{"formula": "triclinic Sr₂TiAsN₃O₁₀", "sg": "P1, #1", "case": "N self-interstitial (Nᵢ)", "xc": "ML-r2SCAN with HSE06 band edges", "remark": "further charges may be stable", "acceptor ionization energy (0/-1) [eV]": 3.01}